Estimates for ideal, clean interfaces

Within ML-estimated r²SCAN+rVV10, cubic AlAs(110) on a tetragonal InGaP2(100) [zincblende (110)] substrate is found to have a work of separation of 1.95 J/m². β-W(111) on an A15 Nb3Au(100) substrate was studied in ML-estimated r²SCAN+rVV10, where its work of separation equals 5.59 J/m². Within ML-estimated r²SCAN+rVV10, Pm-3m LaPb3(100) on R32 Ni3S2(10-11) is found to have a work of separation of 1.64 J/m². R-3c Ni3C(10-14) on Pm-3m ThTe(110) was studied in ML-estimated r²SCAN+rVV10, where its work of separation equals 3.43 J/m². hexagonal V2AlC(10-10) on a hexagonal AuSn(10-11) substrate was studied in ML-estimated r²SCAN+rVV10, where its work of separation equals 1.66 J/m². Within ML-estimated r²SCAN+rVV10, bcc Nb(110) on a tetragonal LaCuOS(102) substrate (remark: this method failed a lab check: work of separation) is found to have a work of separation of 1.83 J/m². Within ML-estimated r²SCAN+rVV10, Pm-3n Mo3Si(110) on I222 Ag2BaSnSe4(001) (remark: this method failed a lab check: work of separation) is found to have a work of separation of 2.42 J/m². Within ML-estimated r²SCAN+rVV10, orthorhombic VB(010) on an α-Ti3SiC2(0001) substrate is found to have a work of separation of 5.28 J/m². cubic CoAl(110) on an orthorhombic Sc2Te3(001) substrate was studied in ML-estimated r²SCAN+rVV10 (remark: this method failed a lab check: work of separation), where its work of separation equals 1.71 J/m². Within ML-estimated r²SCAN+rVV10, L21 Co2FeAl(110) on a C15 ScNi2(110) substrate is found to have a work of separation of 3.93 J/m². cubic ScS(100) on a hexagonal Pt2Si3(10-10) substrate was studied in ML-estimated r²SCAN+rVV10, where its work of separation equals 1.43 J/m². A15 Cr3Si(111) on a PbFCl-type BaHBr(001) substrate was studied in ML-estimated r²SCAN+rVV10 (remark: this method failed a lab check: work of separation), where its work of separation equals 0.71 J/m². bcc K(100) on a tetragonal K2MgH4(001) substrate was studied in ML-estimated r²SCAN+rVV10 (remark: this method failed a lab check: work of separation), where its work of separation equals 0.17 J/m². Within ML-estimated r²SCAN+rVV10, trigonal Ti2O(01-11) on a monoclinic MnPS3(001) substrate (remark: this method failed a lab check: work of separation) is found to have a work of separation of 1.91 J/m². hexagonal HfB2(0001) on a cubic SiGe(110) substrate was studied in ML-estimated r²SCAN+rVV10 (remark: this method failed a lab check: work of separation), where its work of separation equals 3.99 J/m². Within ML-estimated r²SCAN+rVV10, hexagonal PtSb(10-10) on a cubic SrTiO3(100) substrate (remark: this method failed a lab check: work of separation) is found to have a work of separation of 0.52 J/m².